Properties predicted by machine learning for possibly hypothetical materials (not calculations)

[ML-r2SCAN meta-GGA] glassy (SiO₂)₀.₆(TiO₂)₀.₃₅(MgO)₀.₀₅ (remark: a learned potential made the glass): energy of formation (E_form) = -2.95 eV/atom
[ML-r2SCAN meta-GGA] LiAlSnGeN₄ in I4̄: bulk modulus = 149 GPa
[ML-HSE06 with spin–orbit coupling] junction between GaAs₁₋ₓSbₓ (x = 0.3125) and InₓAl₁₋ₓSb (x = 0.25), coherently strained to (001)-oriented GaSb (remark: this method failed a lab check): conduction band offset of In₀.₂₅Al₀.₇₅Sb with respect to GaAs₀.₆₈₇₅Sb₀.₃₁₂₅ = 1.06 eV
[ML-r2SCAN meta-GGA] (010) Ti₆CuGa surface in Pmm2: work function = 3.93 eV